Surrogate-model predictions

Calculations on the hexagonal niobium nitride (10-11)/Ba2Bi2O5(100) interface with ML-predicted r2SCAN+rVV10 (remark: this method failed a lab check: work of separation) yield a work of separation W_sep of 2.15 J m⁻².

Calculations on the silver(110)/Co2MnGa(110) interface with ML-predicted r2SCAN+rVV10 yield a work of separation W_sep of 2.63 J m⁻².

Calculations on the Ba2Nb5O9(001)/SiC2N4(100) interface with ML-predicted r2SCAN+rVV10 (remark: this method failed a lab check: work of separation) yield a work of separation W_sep of 1.71 J m⁻².

With ML-predicted r2SCAN+rVV10, we obtain for the pentatitanium trisilicide (10-10)/tetragonal zirconia(001) interface (remark: this method failed a lab check: work of separation) a work of separation W_sep of 2.73 J m⁻².

With ML-predicted r2SCAN+rVV10, we obtain for the copper gallium oxide (01-12)/KYS2(10-14) interface a work of separation W_sep of 0.69 J m⁻².

Calculations on the PtCoO2(0001)/RbO(011) interface with ML-predicted r2SCAN+rVV10 (remark: this method failed a lab check: work of separation) yield a work of separation W_sep of 1.44 J m⁻².

With ML-predicted r2SCAN+rVV10, we obtain for tantalum pentoxide (110) with a palladium(001) overlayer (remark: this method failed a lab check: a work of adhesion's change between two substrates) a work of separation W_sep of 1.27 J m⁻².

With ML-predicted r2SCAN+rVV10, we obtain for the palladium(100)/scandium fluoride (100) interface (remark: this method failed a lab check: work of separation) a work of separation W_sep of 0.55 J m⁻².

Calculations on P4/nmm SnO(001) on R-3 BiI3(0001) with ML-predicted r2SCAN+rVV10 yield a work of separation W_sep of 0.23 J m⁻².

With ML-predicted r2SCAN+rVV10, we obtain for Li(110) on ZrSiO4(101) (zircon structure) (remark: this method failed a lab check: a work of adhesion's change between two substrates) a work of separation W_sep of 1.94 J m⁻².

With ML-predicted r2SCAN+rVV10, we obtain for the Ru2B3(10-12)/MnPd(110) interface a work of separation W_sep of 3.69 J m⁻².

Calculations on Fm-3m YSe(100) on Fd-3m MgCu2(110) with ML-predicted r2SCAN+rVV10 yield a work of separation W_sep of 1.68 J m⁻².

With ML-predicted r2SCAN+rVV10, we obtain for the Zr3O(10-11)/tantalum arsenide (103) interface a work of separation W_sep of 2.79 J m⁻².

With ML-predicted r2SCAN+rVV10, we obtain for Im-3m V(110) on I41/amd HfSiO4(100) (remark: this method failed a lab check: work of separation) a work of separation W_sep of 1.73 J m⁻².

With ML-predicted r2SCAN+rVV10, we obtain for the bcc tungsten(111)/Sr3As4(010) interface (remark: this method failed a lab check: work of separation) a work of separation W_sep of 2.42 J m⁻².

Calculations on the TiRe(111)/Sb2Te(0001) interface with ML-predicted r2SCAN+rVV10 yield a work of separation W_sep of 3.37 J m⁻².